{"compound": "Pd2HfBa", "space_group": "Amm2", "method": "ML-DFT-r2SCAN", "imaginary part of the dielectric function at 633 nm": 13.9}
{"compound": "In2Au2Al7", "space_group": "C2/m", "method": "ML-DFT-r2SCAN", "imaginary part of the dielectric function at 633 nm": 32.6}
{"compound": "Zn4InAs3", "space_group": "P4/mmm", "method": "ML-DFT-r2SCAN", "imaginary part of the dielectric function at 633 nm": 16.5}
{"compound": "Rh6Zn2TaSc3Mg4", "space_group": "P3m1", "method": "ML-DFT-r2SCAN", "imaginary part of the dielectric function at 633 nm": 18.8}
{"compound": "Al5Cu4Fe", "space_group": "P4/mmm", "method": "ML-DFT-r2SCAN", "imaginary part of the dielectric function at 633 nm": 29.4}
{"compound": "ScCrFe4", "space_group": "F-43m", "method": "ML-DFT-r2SCAN", "imaginary part of the dielectric function at 633 nm": 26.4}
{"compound": "Hf3C2As", "space_group": "P63/mmc", "method": "ML-DFT-r2SCAN", "imaginary part of the dielectric function at 633 nm": 17.0}
{"compound": "YTa2C2", "space_group": "R-3m", "method": "ML-DFT-r2SCAN", "imaginary part of the dielectric function at 633 nm": 16.2}
{"compound": "Y2Sc2Si2C", "space_group": "I4/mmm", "method": "ML-DFT-r2SCAN", "imaginary part of the dielectric function at 633 nm": 18.3}
{"compound": "Zn3BiSr", "space_group": "Cmcm", "method": "ML-DFT-r2SCAN", "imaginary part of the dielectric function at 633 nm": 19.4}
{"compound": "Pt3Sn2Mg7La3Ba2", "space_group": "P-62m", "method": "ML-DFT-r2SCAN", "imaginary part of the dielectric function at 633 nm": 17.4}
{"compound": "Hf6LiNaN8", "space_group": "Pm-3m", "method": "ML-DFT-r2SCAN", "imaginary part of the dielectric function at 633 nm": 1.2}